zinc germanium diarsenide (I-42d, tetragonal), As-on-Ge antisite defect (As_Ge), growth conditions most conducive to defect formation; ML-r2SCAN with HSE06 band edges (remark: further charges may be stable); formation energy with Fermi level in mid gap 0.8 eV
LaTaO4 (I41/a), O vacancy, in the growth that favours it most; ML-r2SCAN with HSE06 band edges (remark: further charges may be stable); formation energy with Fermi level in mid gap 0.5 eV
Mg1 Mn1 S1 Se9 Zn8 (P2_12_12_1, orthorhombic), H in an interstitial position (H_i); an ML model of the study of a defect (r2SCAN+rVV10, against HSE06's band edges) (remark: further charges may be stable); defect's formation energy in mid-gap, under the growth that favours it 2.0 eV
Bi3 Lu1 O9 Te1 (P6_3, hexagonal), N dopant on a Te site (N_Te), growth conditions most conducive to defect formation; ML-r2SCAN with HSE06 band edges (remark: further charges may be stable); formation energy with Fermi level in mid gap 4.4 eV
Ga3 In1 N4 (Cm, monoclinic), Al dopant on an In site (Al_In); an ML model of the study of a defect (r2SCAN, against HSE06's band edges) (remark: further charges may be stable); defect's formation energy in mid-gap, under the growth that favours it -0.4 eV
tungsten(IV) sulfide (P6_3/mmc, hexagonal), Nb dopant on a W site (Nb_W), growth conditions most conducive to defect formation; ML-r2SCAN+rVV10 with HSE06 band edges (remark: further charges may be stable); formation energy with Fermi level in mid gap -0.5 eV
monocalcium silicate (C2/c, monoclinic), vacancy on the O sublattice (V_O), growth conditions most conducive to defect formation; ML-r2SCAN with HSE06 band edges (remark: further charges may be stable); formation energy with Fermi level in mid gap 1.0 eV
antifluorite diberyllium carbide, Al dopant on a C site (Al_C), growth conditions most conducive to defect formation; ML-r2SCAN with HSE06 band edges (remark: further charges may be stable); formation energy with Fermi level in mid gap 7.4 eV
Ca2 O4 Zr1 (Pbam, orthorhombic), Cl dopant on an O site (Cl_O), growth conditions most conducive to defect formation; ML-r2SCAN with HSE06 band edges (remark: further charges may be stable); formation energy with Fermi level in mid gap 0.3 eV
Ge1 K3 Po3 (C2/c, monoclinic), H in an interstitial position (H_i); an ML model of the study of a defect (r2SCAN+rVV10, against HSE06's band edges) (remark: further charges may be stable); defect's formation energy in mid-gap, under the growth that favours it 1.4 eV
K2 Mn1 P2 S6 (P2_1/c, monoclinic), H in an interstitial position (H_i); an ML model of the study of a defect (r2SCAN+rVV10, against HSE06's band edges) (remark: further charges may be stable); defect's formation energy in mid-gap, under the growth that favours it 1.6 eV
Al2 K3 Sb3 (P2_1/m, monoclinic), Sb-on-Al antisite defect (Sb_Al), growth conditions most conducive to defect formation; ML-r2SCAN+rVV10 with HSE06 band edges (remark: further charges may be stable); formation energy with Fermi level in mid gap 1.2 eV
Al1 Ga7 P8 (F-43m, cubic), Pd dopant on a Ga site (Pd_Ga), growth conditions most conducive to defect formation; ML-r2SCAN with HSE06 band edges (remark: further charges may be stable); formation energy with Fermi level in mid gap 2.0 eV
P3 Sc1 Sr3 (P2_1/c, monoclinic), vacancy on the P sublattice (V_P), growth conditions most conducive to defect formation; ML-r2SCAN with HSE06 band edges (remark: further charges may be stable); formation energy with Fermi level in mid gap 1.1 eV
Cu2 S2 Sc1 Se2 Y1 (P3m1, trigonal), Be in an interstitial position (Be_i); an ML model of the study of a defect (r2SCAN, against HSE06's band edges) (remark: further charges may be stable); defect's formation energy in mid-gap, under the growth that favours it 2.4 eV
Cd1 Mg3 Te4 (P-43m, cubic), Cd-on-Mg antisite defect (Cd_Mg), growth conditions most conducive to defect formation; ML-r2SCAN+rVV10 with HSE06 band edges (remark: further charges may be stable); formation energy with Fermi level in mid gap 0.0 eV